Surrogate-model predictions

According to ML-estimated HSE06 hybrid DFT, a defect pair of Au on the C site and a F interstitial defect in 3C-carborundum [F-43m] has a binding energy (positive if they attract) (Au_C(+1) + F_i(+1) → Au_C–F_i(+2)) of 0.97 eV.

According to surrogate HSE06 hybrid DFT, a defect pair of W on the Hf site and a Ni interstitial defect in monoclinic hafnium(IV) oxide [P2₁/c] has a binding energy (positive if they attract) (W_Hf(-1) + Ni_i(-1) → W_Hf–Ni_i(-2)) of 0.92 eV.